Estimated by a model fitted to DFT

Q: What does estimated HSE06 give for the beryllium–beryllium complex ($\mathrm{Be_{Al}}$–$\mathrm{Be_{Al}}$) in α-Al$_{2}$O$_{3}$ (space group R$\bar{3}$c, #167)?
A: The E$_{bind}$ for $\mathrm{Be_{Al}}^{+}$ + $\mathrm{Be_{Al}}^{+}$ ⇌ ($\mathrm{Be_{Al}}$-$\mathrm{Be_{Al}}$)$^{2+}$ (isolated defects minus complex) is 0.71 eV.

Q: What does ML-estimated HSE06 give for the zirconium–carbon complex ($\mathrm{Zr_{Sn}}$–$\mathrm{C_{i}}$) in cassiterite (SnO$_{2}$)?
A: The E$_{bind}$ for E$_{F}$ = E$_{v}$ + E$_{g}$/2 (isolated defects minus complex) is 0.62 eV.

Q: What does estimated HSE06 give for the bismuth–tungsten complex ($\mathrm{Bi_{Ge}}$–$\mathrm{W_{Ge}}$) in Ge?
A: The E$_{bind}$ for neutral defects (isolated defects minus complex) is 0.59 eV.

Task: estimate the ML-estimated HSE06 result for the gallium–oxygen complex ($\mathrm{Ga_{Al}}$–$\mathrm{O_{Al}}$) in rhombohedral LaAlO$_{3}$ (space group R$\bar{3}$c, #167).
Answer: E$_{bind}$ for $\mathrm{Ga_{Al}}^{0}$ + $\mathrm{O_{Al}}^{-}$ ⇌ ($\mathrm{Ga_{Al}}$-$\mathrm{O_{Al}}$)$^{-}$ (isolated defects minus complex) 0.09 eV

Task: estimate the ML-estimated HSE06 result for Pd on Si's site next to interstitial Ni in diamond cubic Si (space group Fd-3m) (remark: shallow levels aren't counted).
Answer: (0/-) defect level below the bottom of the conduction band 0.31 eV

Q: What does surrogate HSE06 give for the fluorine–oxygen complex ($\mathrm{F_{i}}$–$\mathrm{O_{i}}$) in beta-Ga$_{2}$O$_{3}$ (space group C2/m, #12)?
A: The E$_{bind}$ for $\mathrm{F_{i}}^{-}$ + $\mathrm{O_{i}}^{2-}$ ⇌ ($\mathrm{F_{i}}$-$\mathrm{O_{i}}$)$^{3-}$ (isolated defects minus complex) is 0.05 eV.

Task: estimate the ML-predicted HSE06 result for Hf on Al's site next to Te on N's site in wurtzite AlN (space group P63mc) (remark: shallow levels aren't counted).
Answer: (+/0) defect level above the top of the valence band 4.43 eV

Q: What does surrogate HSE06 give for the calcium–chromium complex ($\mathrm{Ca_{Hf}}$–$\mathrm{Cr_{i}}$) in monoclinic HfO$_{2}$ (space group P2$_{1}$/c, #14)?
A: The E$_{bind}$ for $\mathrm{Ca_{Hf}}^{2-}$ + $\mathrm{Cr_{i}}^{3+}$ ⇌ ($\mathrm{Ca_{Hf}}$-$\mathrm{Cr_{i}}$)$^{+}$ (isolated defects minus complex) is 2.05 eV.

Q: What does ML-predicted HSE06 give for Ta on In's site next to W on In's site in bixbyite In2O3 (space group Ia-3) (remark: shallow levels aren't counted)?
A: The (4+/3+) defect level above the top of the valence band is 2.31 eV.

Task: estimate the ML-estimated HSE06 result for the nitrogen–zinc complex ($\mathrm{N_{O}}$–$\mathrm{Zn_{Si}}$) in alpha-quartz SiO$_{2}$.
Answer: E$_{bind}$ for $\mathrm{N_{O}}^{-}$ + $\mathrm{Zn_{Si}}^{2-}$ ⇌ ($\mathrm{N_{O}}$-$\mathrm{Zn_{Si}}$)$^{3-}$ (isolated defects minus complex) -1.99 eV

Task: estimate the ML-predicted HSE06 result for Si on O's site next to Ti on Zr's site in monoclinic ZrO2 (space group P21/c).
Answer: E$_{bind}$ for $\mathrm{Si_{O}}^{6+}$ + $\mathrm{Ti_{Zr}}^{0}$ ⇌ ($\mathrm{Si_{O}}$-$\mathrm{Ti_{Zr}}$)$^{6+}$ (isolated defects minus complex) 1.07 eV

Q: What does ML-predicted HSE06 give for Ti on Si's site next to Ti on Si's site in 4H-SiC (space group P63mc)?
A: The E$_{bind}$ for p-type limit, E$_{F}$ = E$_{v}$ (isolated defects minus complex) is 0.11 eV.

Q: What does estimated HSE06 give for the nitrogen–zirconium complex ($\mathrm{N_{O}}$–$\mathrm{Zr_{O}}$) in ordered Hf$_{0.5}$Zr$_{0.5}$O$_{2}$ (space group Pc, #7) (atomically ordered alloy)?
A: The E$_{bind}$ for $\mathrm{N_{O}}^{-}$ + $\mathrm{Zr_{O}}^{2+}$ ⇌ ($\mathrm{N_{O}}$-$\mathrm{Zr_{O}}$)$^{+}$ (isolated defects minus complex) is 1.56 eV.

Q: What does ML-HSE06 give for the carbon–nitrogen complex ($\mathrm{C_{Sc}}$–$\mathrm{N_{O}}$) in cubic Sc$_{2}$O$_{3}$ (space group Ia$\bar{3}$, #206)?
A: The E$_{bind}$ for $\mathrm{C_{Sc}}^{+}$ + $\mathrm{N_{O}}^{-}$ ⇌ ($\mathrm{C_{Sc}}$-$\mathrm{N_{O}}$)$^{0}$ (isolated defects minus complex) is 1.75 eV.

Q: What does estimated r2SCAN give for the fluorine–vacancy pair moving on the phosphorus sublattice in GaP (+3 charge state)?
A: The migration barrier is 2.41 eV.

Task: estimate the ML-HSE06 result for Si on Ga's site next to interstitial Na in zinc-blende GaAs (space group F-43m).
Answer: E$_{bind}$ for n-type limit, E$_{F}$ = E$_{c}$ (isolated defects minus complex) -0.09 eV

Task: estimate the estimated HSE06 result for Sr on In's site next to a vacancy of In in InGaZnO4 (space group P2/m) (an ordered alloy) (remark: shallow levels aren't counted).
Answer: (+/0) defect level above the top of the valence band 0.52 eV

Task: estimate the surrogate HSE06 result for the chlorine–zirconium complex ($\mathrm{Cl_{S}}$–$\mathrm{Zr_{Mo}}$) in molybdenite (MoS$_{2}$) (space group P6$_{3}$/mmc, #194).
Answer: E$_{bind}$ for neutral defects (isolated defects minus complex) 2.16 eV

Q: What does surrogate HSE06 give for the hafnium–zirconium complex ($\mathrm{Hf_{Si}}$–$\mathrm{Zr_{Si}}$) in beta-Si$_{3}$N$_{4}$?
A: The E$_{bind}$ for $\mathrm{Hf_{Si}}^{-}$ + $\mathrm{Zr_{Si}}^{-}$ ⇌ ($\mathrm{Hf_{Si}}$-$\mathrm{Zr_{Si}}$)$^{2-}$ (isolated defects minus complex) is 0.43 eV.

Task: estimate the ML-predicted HSE06 result for the silicon–hydrogen complex ($\mathrm{Si_{N}}$–$\mathrm{H_{i}}$) in GaN.
Answer: E$_{bind}$ for $\mathrm{Si_{N}}^{3+}$ + $\mathrm{H_{i}}^{+}$ ⇌ ($\mathrm{Si_{N}}$-$\mathrm{H_{i}}$)$^{4+}$ (isolated defects minus complex) 0.02 eV

Q: What does ML-estimated HSE06 give for the calcium–yttrium complex ($\mathrm{Ca_{Zn}}$–$\mathrm{Y_{Zn}}$) in ZnO?
A: The E$_{bind}$ for $\mathrm{Ca_{Zn}}^{0}$ + $\mathrm{Y_{Zn}}^{+}$ ⇌ ($\mathrm{Ca_{Zn}}$-$\mathrm{Y_{Zn}}$)$^{+}$ (isolated defects minus complex) is 0.01 eV.

Q: What does estimated HSE06 give for the aluminum–iron complex ($\mathrm{Al_{Ti}}$–$\mathrm{Fe_{i}}$) in tetragonal SrTiO$_{3}$ (space group I4/mcm, #140)?
A: The E$_{bind}$ for $\mathrm{Al_{Ti}}^{-}$ + $\mathrm{Fe_{i}}^{0}$ ⇌ ($\mathrm{Al_{Ti}}$-$\mathrm{Fe_{i}}$)$^{-}$ (isolated defects minus complex) is 0.11 eV.

Q: What does ML-HSE06 give for the boron–zinc complex ($\mathrm{B_{In}}$–$\mathrm{Zn_{In}}$) in InP?
A: The E$_{bind}$ for neutral defects (isolated defects minus complex) is -0.05 eV.

Task: estimate the ML-estimated r2SCAN result for the tellurium–vacancy pair moving on the sulfur sublattice in ZnS (space group F$\bar{4}$3m, #216) (zinc-blende, +1 charge state).
Answer: migration barrier 2.37 eV

Q: What does surrogate r2SCAN give for interstitial selenium diffusion in TiO$_{2}$ (space group P4$_{2}$/mnm, #136) (rutile, neutral)?
A: The migration barrier is 1.06 eV.

Task: estimate the ML-predicted HSE06 result for interstitial cobalt diffusion in Y$_{2}$O$_{3}$ (space group Ia$\bar{3}$, #206) (bixbyite, neutral).
Answer: migration barrier 0.72 eV

Task: estimate the ML-estimated HSE06 result for the copper–zirconium complex ($\mathrm{Cu_{Si}}$–$\mathrm{Zr_{Si}}$) in zircon-type HfSiO$_{4}$.
Answer: E$_{bind}$ for $\mathrm{Cu_{Si}}^{2-}$ + $\mathrm{Zr_{Si}}^{0}$ ⇌ ($\mathrm{Cu_{Si}}$-$\mathrm{Zr_{Si}}$)$^{2-}$ (isolated defects minus complex) 0.2 eV

Task: estimate the surrogate HSE06 result for the calcium–copper complex ($\mathrm{Ca_{W}}$–$\mathrm{Cu_{i}}$) in 2H-WSe$_{2}$.
Answer: E$_{bind}$ for neutral defects (isolated defects minus complex) 1.75 eV

Q: What does surrogate HSE06 give for Hf on Al's site next to Te on As's site in zinc-blende AlAs (space group F-43m)?
A: The E$_{bind}$ for $\mathrm{Hf_{Al}}^{0}$ + $\mathrm{Te_{As}}^{+}$ + e⁻ ⇌ ($\mathrm{Hf_{Al}}$-$\mathrm{Te_{As}}$)$^{0}$ (isolated defects minus complex) is 0.36 eV.

Q: What does estimated HSE06 give for the arsenic–copper complex ($\mathrm{As_{C}}$–$\mathrm{Cu_{i}}$) in cubic diamond (C)?
A: The E$_{bind}$ for E$_{F}$ = E$_{v}$ + E$_{g}$/2 (isolated defects minus complex) is -0.61 eV.